Predictions of a model fitted to DFT for known or invented materials

an Ir2MnB2(10-12) slab (space group P-3m1, #164) was studied in ML-r2SCAN meta-GGA, where its γ_surf equals 1.81 J/m^2.
Within ML-r2SCAN meta-GGA, a Li2NaBP2O8(110) slab (space group P2/m, #10) is found to have a γ_surf of 0.54 J/m^2.
Within ML-r2SCAN meta-GGA, a Tc4W(312) slab (space group I4/m, #87) is found to have a γ_surf of 3.04 J/m^2.
a BaLi2GeS4(001) slab (space group I-42m, #121) was studied in ML-r2SCAN meta-GGA, where its γ_surf equals 0.53 J/m^2.
The (011) surface of GaZrSbO6 (space group P1) was studied in ML-r2SCAN meta-GGA, where its γ_surf equals 1.28 J/m^2.
Within ML-r2SCAN+U, a MnRb3F7(221) slab (space group P4/mbm, #127) is found to have a γ_surf of 0.28 J/m^2.
a Zn9Co2Ge3(10-11) slab (space group P-3m1, #164) was studied in ML-r2SCAN meta-GGA, where its γ_surf equals 0.93 J/m^2.
an InCo2Th2(201) slab (space group Cmmm, #65) was studied in ML-DFT (PBEsol), where its γ_surf equals 1.29 J/m^2.